Surrogate-model predictions

m-HfO2, complex of the copper interstitial and sodium replacing hafnium by ML-predicted hybrid DFT (HSE06) → binding energy E_b for Na_Hf^{3-} + Cu_i^{-} ⇌ (Na_Hf-Cu_i)^{4-} (energy released on pairing) 0.05 eV